Predictions of a model fitted to DFT (not calculations):

Calculations on the (110) surface of TiLiPd (Pm-3m) with ML-RPBE yield an energy of hydrogen adsorption with the revised Perdew–Burke–Ernzerhof (RPBE) functional of -0.68 eV.

With ML-HSE06 + SOC, we obtain for the junction between Si0.09375Sn0.90625 and In0.375Al0.25Ga0.375As0.25P0.75, strained to GaP (001) (remark: this method failed a lab check) a conduction-band edge of In0.375Al0.25Ga0.375As0.25P0.75 above that of Si0.09375Sn0.90625 of 0.48 eV.